These calculated values have been blurred a little, so none is exact

Calculations on the Y_Hf-V_O complex in m-HfO2 with approximate HSE06 yield a binding energy (positive if they attract) (between neutral defects) of 3.48 eV.